Surrogate-model predictions

According to surrogate r²SCAN, Pt interstitial migration in corundum Al2O3 (charge state +1) has a migration barrier of 1.78 eV. According to surrogate r²SCAN, P migration by the interstitial mechanism in AlN (P63mc) (wurtzite, charge +1) has a migration barrier of 1.15 eV.